formula  space group  theory  remark  result
junction between InxGa1−xAs (x = 0.375) and Hg0.0625Zn0.9375Se0.875Te0.125 (substrate: InP(001))  -  ML-HSE06 + spin-orbit coupling  this method failed a lab check  E_v(In0.375Ga0.625As) - E_v(Hg0.0625Zn0.9375Se0.875Te0.125) 0.56 eV
rhombohedral YZrScFe  R3  ML-DFT-r2SCAN  -  predicted electronic band gap 0.00 eV